Surrogate-model predictions

{"compound": "P4/nmm BiOCl(001) on P-3m1 AgScSe2(10-10)", "method": "surrogate r2SCAN+rVV10", "interface separation energy [J/m^2]": 0.35}
{"compound": "Zr2Ni(211) (I4/mcm)/Ir4Si5(001) (P2_1/m) interface", "method": "surrogate r2SCAN+rVV10", "interface separation energy [J/m^2]": 4.33}
{"compound": "Cs(100) (Im-3m)/GeO2(100) (P4_2/mnm) interface", "method": "surrogate r2SCAN+rVV10", "remark": "this method failed a lab check: work of separation", "interface separation energy [J/m^2]": 1.08}
{"compound": "P6/mmm NbB2(10-11) on Fm-3m NiSi2(111)", "method": "surrogate r2SCAN+rVV10", "interface separation energy [J/m^2]": 2.28}
{"compound": "Cu(100) (Fm-3m)/Hf2N2S(0001) (P-3m1) interface", "method": "surrogate r2SCAN+rVV10", "remark": "this method failed a lab check: work of separation", "interface separation energy [J/m^2]": 1.79}
{"compound": "PtSn2(110) (Fm-3m)/YCo5(11-21) (P6/mmm) interface", "method": "surrogate r2SCAN+rVV10", "interface separation energy [J/m^2]": 2.72}
{"compound": "R-3m Y2C(0001) on P4/mmm TiAl(101)", "method": "surrogate r2SCAN+rVV10", "interface separation energy [J/m^2]": 2.59}
{"compound": "Ta2Si(112) (I4/mcm)/HfGeO4(103) (I4_1/a) interface", "method": "surrogate r2SCAN+rVV10", "remark": "this method failed a lab check: work of separation", "interface separation energy [J/m^2]": 3.33}
{"compound": "Nb4AlC3(0001) (P6_3/mmc)/Rb2Se(110) (Fm-3m) interface", "method": "surrogate r2SCAN+rVV10", "remark": "this method failed a lab check: work of separation", "interface separation energy [J/m^2]": 1.03}
{"compound": "TiB(001) (Pnma)/LaSeF(0001) (P6_3/mmc) interface", "method": "surrogate r2SCAN+rVV10", "remark": "this method failed a lab check: work of separation", "interface separation energy [J/m^2]": 1.26}
{"compound": "Pd(001)/Ni2Si(210) (Co2Si structure) interface", "method": "surrogate r2SCAN+rVV10", "remark": "this method has passed no lab check, and failed one on pairs that react", "work of interfacial separation per unit area [J/m^2]": 4.15}
{"compound": "Mo2C(010) (Pbcn)/NbGa3(101) (I4/mmm) interface", "method": "surrogate r2SCAN+rVV10", "interface separation energy [J/m^2]": 4.07}
{"compound": "Y2C(0001) (R-3m)/ZrSi2(001) (Cmcm) interface", "method": "surrogate r2SCAN+rVV10", "interface separation energy [J/m^2]": 2.42}
{"compound": "Pt3Ge(101) (I4/mcm)/ScRh3(100) (Pm-3m) interface", "method": "surrogate r2SCAN+rVV10", "interface separation energy [J/m^2]": 3.97}
{"compound": "Cu2O(110) (Pn-3m)/Li3NbO4(110) (I-43m) interface", "method": "surrogate r2SCAN+rVV10", "interface separation energy [J/m^2]": 1.39}
{"compound": "TlBiS2(10-14) (R-3m)/CdS(110) (F-43m) interface", "method": "surrogate r2SCAN+rVV10", "interface separation energy [J/m^2]": 0.72}
{"compound": "LaPb3(110) (Pm-3m)/Si2CN4(100) (Aea2) interface", "method": "surrogate r2SCAN+rVV10", "remark": "this method failed a lab check: work of separation", "interface separation energy [J/m^2]": 1.39}
{"compound": "LuMg(100) (Pm-3m)/Cu(100) (Fm-3m) interface", "method": "surrogate r2SCAN+rVV10", "interface separation energy [J/m^2]": 3}
{"compound": "HfRu(110) (Pm-3m)/CsHgF3(110) (Pm-3m) interface", "method": "surrogate r2SCAN+rVV10", "remark": "this method failed a lab check: work of separation", "interface separation energy [J/m^2]": 3.38}
{"compound": "Cu(100) (Fm-3m)/InNbO4(110) (P2/c) interface", "method": "surrogate r2SCAN+rVV10", "remark": "this method failed a lab check: work of separation", "interface separation energy [J/m^2]": 1.41}
{"compound": "P4/nmm SnO(001) on P4/mmm TlAlF4(001)", "method": "surrogate r2SCAN+rVV10", "interface separation energy [J/m^2]": 0.28}
{"compound": "Ti5Si3(10-10) (P6_3/mcm)/MoO2(101) (P4_2/mnm) interface", "method": "surrogate r2SCAN+rVV10", "interface separation energy [J/m^2]": 3.95}
{"compound": "P6/mmm YB2(11-20) on Fm-3m Al(100)", "method": "surrogate r2SCAN+rVV10", "interface separation energy [J/m^2]": 2.37}
{"compound": "Ti2InN(0001) (P6_3/mmc)/ZnSnF6(01-12) (R-3) interface", "method": "surrogate r2SCAN+rVV10", "remark": "this method failed a lab check: work of separation", "interface separation energy [J/m^2]": 4.18}